Estimates for ideal, clean interfaces

Crystal  Functional  Remark  Ideal work of separation (W_sep) [J/m^2]
Fm-3m Pt(100) on P6222 TaGe2(10-10)  ML-r2SCAN+rVV10  -  4.36
F-43m YNiBi(100)/F-43m DyNiSb(100)  ML-r2SCAN+rVV10  -  2.61
Fd-3m LaRh2(110)/P42/mnm Ti2N(110)  ML-r2SCAN+rVV10  -  4.23
P3121 IrGe4(0001)/Fm-3m Rh(100)  ML-r2SCAN+rVV10  -  4.2
P42/nmc HfO2(101)/P63/mmc GaS(0001)  ML-r2SCAN+rVV10  -  0.47
R-3m NaErS2(10-14) on Pbca PdS2(001)  ML-r2SCAN+rVV10  -  0.48
Pm-3m BaSnO3(100)/Fddd InOF(101)  ML-r2SCAN+rVV10  -  1.17
Fm-3m Au(111)/I4/mcm Pt3Ge(112)  ML-r2SCAN+rVV10  -  2.3
Pm-3m CoAl(110)/P42/mnm TiO2(100)  ML-r2SCAN+rVV10  this method failed a lab check: work of separation  1.32
I4/m Nb5Se4(100)/P213 PtAl(100)  ML-r2SCAN+rVV10  -  0.86
Pnma LaGaO3(100)/Fm-3m Li2S(110)  ML-r2SCAN+rVV10  -  1.51
Pm-3m FeNi3(110)/P4/mbm RbAlF4(001)  ML-r2SCAN+rVV10  this method failed a lab check: work of separation  0.13